Estimates from a network trained on simulations

GeSb8Te (Cm) by ML-DFT-r2SCAN → formation enthalpy 0.0 eV atom⁻¹